Machine-learning estimates for materials that may not exist (not calculations)

CaGeO3 (space group Pnma), interstitial Mn by ML-HSE06 (remark: further charges may be stable) => (1+/0) defect level above the top of the valence band 3.64 eV
YZn4Au3 (space group P-4m2) by ML-r²SCAN => shear modulus μ 19.1 GPa